Estimated by a model fitted to DFT

The interstitial P atom with charge +3 in HfO2 (space group Pca21) (polar orthorhombic) was studied in surrogate r2SCAN, where its migration barrier equals 1.41 eV.